Properties predicted by machine learning for possibly hypothetical materials (not calculations).

crystalline GaC gate electrode on amorphous HfO2; ML-DFT (r2SCAN) (remark: a learned potential made the glass); unrelaxed work of separation: 1.80 J/m²
InRu gate electrode on amorphous SiO2; ML-DFT (r2SCAN) (remark: a learned potential made the glass); unrelaxed work of separation: 0.07 J/m²
CaTi gate electrode on amorphous ZrO2; ML-DFT (r2SCAN) (remark: a learned potential made the glass); unrelaxed work of separation: 3.72 J/m²
TiSi3 on amorphous SiO2; ML-DFT (r2SCAN) (remark: a learned potential made the glass); unrelaxed work of separation: 0.63 J/m²
In3Cu gate electrode on amorphous HfO2, with 4.5 O/nm² at the interface; ML-DFT (r2SCAN) (remark: a learned potential made the glass); unrelaxed work of separation: 2.44 J/m²
Cr3Ir gate electrode on amorphous SiO2; ML-DFT (r2SCAN) (remark: a learned potential made the glass); unrelaxed work of separation: 1.39 J/m²
CoLa gate electrode on amorphous HfSiO4; ML-DFT (r2SCAN) (remark: a learned potential made the glass); unrelaxed work of separation: 2.03 J/m²
HfTa on amorphous Al2O3 with 7 O/nm² between them; ML-DFT (r2SCAN) (remark: a learned potential made the glass); unrelaxed work of separation: 2.46 J/m²
NbW gate electrode on amorphous HfSiO4; ML-DFT (r2SCAN) (remark: a learned potential made the glass); unrelaxed work of separation: 2.02 J/m²
largely disordered Sc3Pt gate electrode on amorphous Al2O3; ML-DFT (r2SCAN) (remark: a learned potential made the glass); unrelaxed work of separation: 4.30 J/m²
PdZr on amorphous Al2O3 with 2 O/nm² between them; ML-DFT (r2SCAN) (remark: a learned potential made the glass); unrelaxed work of separation: 3.07 J/m²
crystalline Ag3Cu on amorphous HfSiO4 with 4.5 O/nm² between them; ML-DFT (r2SCAN) (remark: a learned potential made the glass); unrelaxed work of separation: 1.94 J/m²